CaHfN2 (R-3m) / ML-r2SCAN meta-GGA / electron effective mass 0.3 electron masses
TbO(NO3) (P-421m) / ML-r2SCAN meta-GGA / electron effective mass 5 electron masses
Rb2HgH4 (Pnma) / ML-r2SCAN meta-GGA / hole mass 2.3 m_e
Y4ThN5(10-1) surface (C2/m) / ML-r2SCAN meta-GGA / surface energy 1.1 J/m²
TaB contact on AlGaSb2(001) / ML-r2SCAN meta-GGA / interface energy 1.9 J/m²
Ga0.66Sb0.05Te0.13S0.16 glass / ML-r²SCAN+rVV10 (remark: a learned potential made the glass) / Young's modulus 60 GPa
RhBi (P63/mmc) / ML-r2SCAN meta-GGA / plasma frequency 6.3 eV
LiMgCr3VO8 (R3m), T/K = 300 / ML-r²SCAN+U / isotopically pure lattice thermal conductivity 22 W/(m K)
HfZrGeO6(10-10) surface (P321) / ML-r2SCAN meta-GGA / surface energy 1.4 J/m²
Ta0.53Si0.27Al0.2O2.165 glass / ML-r2SCAN meta-GGA (remark: a learned potential made the glass) / estimated gap with tail states 3.7 eV
CsLuZnTe3 (Cmcm) / ML-r²SCAN+rVV10 / bulk modulus 24 GPa
CdS(100) (F-43m) covered by CaCN2(01-12) (R-3m), coincidence cell 2 / ML-r²SCAN+rVV10 with HSE06 band edges / valence offset (film less substrate) -0.1 eV
ZrSi2(010) (Cmcm)/AlPO4(0001) (P3121) stack / ML-r²SCAN+rVV10 with HSE06 band edges (remark: this method failed a lab check) / electron barrier 2.5 eV
Cr0.09Te0.12Se0.79 glass / ML-r²SCAN+rVV10 (remark: a learned potential made the glass) / Young's modulus 15 GPa
Zn0.25Cd0.75Se/Al0.0625Ga0.9375Sb heterojunction grown on Zn0.375Cd0.625Se(001) / ML-HSE06+SOC (remark: this method failed a lab check) / hole barrier from the first layer into the second -1.6 eV
Nb2Co5Pt5 (C2/m) / ML-r2SCAN meta-GGA / formation energy -0.3 eV per atom
amorphous Si71N29 oxynitride with 36% N / ML-r²SCAN+rVV10 (remark: a learned potential made the glass) / density 3.0 g/cm³
LaSm2Ag3Sn3 (P63mc) / ML-r2SCAN meta-GGA / phonon-limited resistivity at 300 K 50 μΩ cm
HgMn2Si6Se2 (R-3m) / ML-r²SCAN+rVV10 / bulk modulus 50 GPa
La2MgIrO6(0001) surface (R-3), from the bulk band edges / ML-HSE06 hybrid DFT / ionization energy 3.7 eV
amorphous Ag14Ge12Sb32Se42 / ML-r²SCAN+rVV10 (remark: a learned potential made the glass) / density 5.8 g/cm³
V2CAs MAX phase(21-30) surface / ML-r2SCAN meta-GGA / work function 4.2 eV
Cu2V2Te3 (P63/mmc), Te/Cu site exchange, charge: 0 / ML-r2SCAN meta-GGA / energy to exchange two nearby atoms 3.4 eV
Ca2Ag2Sn3Te5Se (P-1), Se vacancy / ML-HSE06 hybrid DFT (remark: further charges may be stable) / transition level above valence band (0/-1) 0.7 eV
LaGa0.75Sc0.25O3/Ba0.5Sr0.5TiO3 on LaScO3(001) / an ML model of a dielectric-dependent hybrid+SOC (remark: this method failed a lab check) / electron barrier from the first layer into the second -2.7 eV
Nb6O(100) surface (Pmma) / ML-r2SCAN meta-GGA / surface energy 2.2 J/m²
Ta2Ni(211) (I4/mcm) deposited on CdZnTe2(100) (P-4m2) [zincblende (110)] / ML-r²SCAN+rVV10 (remark: this method failed a lab check) / work of separation 2.1 J/m²
K4Y3ScSn3S13 (P-1) / ML-r²SCAN+rVV10 / bulk modulus 32 GPa
Ca5Ag3 (Pma2) / ML-r2SCAN meta-GGA / phonon-limited resistivity at 300 K 25 μΩ cm
AgNbO3/KTaO3 heterojunction grown on Ba0.5Pb0.5TiO3(001) / an ML model of a dielectric-dependent hybrid+SOC (remark: this method failed a lab check) / electron barrier from the first layer into the second 0.6 eV
Sr2Pd3Ga(10-11) surface (P63/mmc) / ML-r2SCAN meta-GGA / surface energy 0.8 J/m²
Y3CuSnSe7 (P63) / ML-r2SCAN meta-GGA / electron effective mass 0.5 electron masses